Compound  Symmetry  System  Theory  Remark  Result
Al$_{5}$C$_{3}$N (0001)/PtS (110) junction  -  -  ML-r²SCAN+rVV10 with HSE06 band edges  -  VBO (Al$_{5}$C$_{3}$N − PtS) -0.28 eV
MgGeAsP  I2$_{1}$2$_{1}$2$_{1}$  Fe$_\text{Mg}$ center  ML-DD-RSH-CAM  further charges may be stable  charge-state transition level (0/−1) referenced to the VBM 1.79 eV
Al$_{2}$O$_{3}$ with a TiSc overlayer  -  -  ML-r2SCAN  a learned potential made the glass  unrelaxed work of adhesion 4.41 J/m2
Na$_{8}$Ga$_{2}$W$_{2}$Se$_{8}$S$_{5}$  P4/nmm  -  ML-r²SCAN and r²SCAN+rVV10  -  ε$_{∞}$ 4.38